Estimates, from a fitted model

Table. ML-estimated Debye temperature [kelvin].
Zn11Ru2 [I-43m] = 324
Sr2La2NiO6 = 372
SAs3 = 206
Mn0.05Re0.95 = 401
EuSi2Ir = 258
NiCo0.5Ru0.5P [P-62m, hexagonal] = 405
Zr0.9O0.1B12 = 982
NaMgGePd = 276
Ta4PdCaYb = 220
BeGeMo2O9 = 369
Zr2TiGe = 306
SnHg2S4 = 170
Mn2Si = 554
Ho3S4 = 280
NbNi0.6Fe0.4Si = 500
SnZnNa2 = 233
Gd0.1Y0.9Ge2Ru2 = 307
Sb2Ge4S7 = 223
Zr5Ge2.55Ru0.45 = 327
LaY0.12Cu0.28Te2 = 205
V2Nb = 319
AlCNSe3 = 195
Be3Ga2Si6O18 = 732
Ag3Cd2PO6 [C2/m, monoclinic] = 265